Machine-learning estimates, not calculations

{"formula": "P-3m1 Pr2O2S(01-11) on Pnnm OsP2(001)", "xc": "ML-predicted r²SCAN+rVV10", "work of interfacial separation [J/m^2]": 1.2}
{"formula": "film of Zr (0001) on 4H-structured SiC (10−10)", "xc": "ML-predicted r²SCAN+rVV10", "remark": "this method failed its lab check", "work of separation (WoS) [J/m^2]": 4.2}
{"formula": "Pm-3m PbTiO3(110) on F-43m SiC(110)", "xc": "ML-predicted r²SCAN+rVV10", "work of interfacial separation [J/m^2]": 3.1}
{"formula": "Co2FeGa (100) on top of tetragonal PbTiO3 (100)", "xc": "ML-predicted r²SCAN+rVV10", "remark": "this method failed a lab check: work of separation", "work of interfacial separation [J/m^2]": 2.4}